Surrogate-model predictions

* hexagonal Ti$_2$AlN (0001)/hexagonal NbB$_2$ (0001) interface: ML-estimated r²SCAN+rVV10 W$_{sep}$ 7.32 J m-2
* tetragonal IrO$_2$ (110)/cubic Cs (100) interface: ML-estimated r²SCAN+rVV10 W$_{sep}$ 1.94 J m-2
* tetragonal IrO$_2$ (110)/hexagonal LaGa$_2$ (0001) interface: ML-estimated r²SCAN+rVV10 W$_{sep}$ 4.38 J m-2
* Ni(001) on Li2O(110) (antifluorite structure): ML-estimated r²SCAN+rVV10 (remark: this method failed a lab check: a work of adhesion's change between two substrates) W$_{sep}$ 1.42 J m-2
* hexagonal YCo$_5$ (10-10)/cubic LaZn (100) interface: ML-estimated r²SCAN+rVV10 W$_{sep}$ 3.6 J m-2
* La(111) on LaGaO3(120) (orthorhombic perovskite structure): ML-estimated r²SCAN+rVV10 (remark: this method failed a lab check: a work of adhesion's change between two substrates) W$_{sep}$ 2.52 J m-2
* hexagonal Zr$_2$InN (0001)/orthorhombic SiS$_2$ (010) interface: ML-estimated r²SCAN+rVV10 (remark: this method failed a lab check: work of separation) W$_{sep}$ 2.25 J m-2
* Cmcm LaRh(010) on P-43m Cu3TaS4(110): ML-estimated r²SCAN+rVV10 (remark: this method failed a lab check: work of separation) W$_{sep}$ 1.43 J m-2
* tetragonal Zr$_2$Si (101)/hexagonal AlTi$_4$N$_3$ (0001) interface: ML-estimated r²SCAN+rVV10 W$_{sep}$ 3.72 J m-2
* orthorhombic LaScO$_3$ (100)/rhombohedral NaYS$_2$ (10-14) interface: ML-estimated r²SCAN+rVV10 W$_{sep}$ 1.04 J m-2
* cubic FeSi (100)/cubic KHgF$_3$ (110) interface: ML-estimated r²SCAN+rVV10 W$_{sep}$ 2.17 J m-2
* tetragonal BaMoO$_4$ (101)/cubic Cu$_3$VS$_4$ (100) interface: ML-estimated r²SCAN+rVV10 W$_{sep}$ 0.75 J m-2
* Fm-3m Al(111) on P42/mnm CrO2(100): ML-estimated r²SCAN+rVV10 W$_{sep}$ 2.53 J m-2
* Fm-3m Ac(111) on P63/mmc Lu(0001): ML-estimated r²SCAN+rVV10 W$_{sep}$ 1.94 J m-2
* Sc (0001) bonded to Ti-terminated Ti$_2$GaC (0001): ML-estimated r²SCAN+rVV10 (remark: this method has passed no lab check, and failed one on pairs that react) W$_{sep}$ 3.24 J m-2
* cubic V$_3$Si (110)/tetragonal NbTe$_4$ (110) interface: ML-estimated r²SCAN+rVV10 W$_{sep}$ 3.55 J m-2
* cubic FeNi$_3$ (100)/cubic Ni$_3$Si (110) interface: ML-estimated r²SCAN+rVV10 W$_{sep}$ 4.92 J m-2
* P4/mmm CoPt(001) on Pna21 ZnGeN2(010): ML-estimated r²SCAN+rVV10 (remark: this method failed a lab check: work of separation) W$_{sep}$ 2.99 J m-2
* Pnnm Pd2B(110) on Pbcn Mo2C(101): ML-estimated r²SCAN+rVV10 W$_{sep}$ 3.81 J m-2
* trigonal SnSe$_2$ (0001)/orthorhombic BaCO$_3$ (100) interface: ML-estimated r²SCAN+rVV10 W$_{sep}$ 0.25 J m-2
* Fm-3m SrS(100) on Fdd2 Sr3P4(100): ML-estimated r²SCAN+rVV10 W$_{sep}$ 0.46 J m-2
* cubic YPt$_2$ (100)/orthorhombic SrRuO$_3$ (010) interface: ML-estimated r²SCAN+rVV10 W$_{sep}$ 4.65 J m-2
* cubic Pt (100)/tetragonal MgAs$_4$ (101) interface: ML-estimated r²SCAN+rVV10 (remark: this method failed a lab check: work of separation) W$_{sep}$ 2.74 J m-2
* cubic TiRe (110)/cubic RbI (110) interface: ML-estimated r²SCAN+rVV10 (remark: this method failed a lab check: work of separation) W$_{sep}$ 0.69 J m-2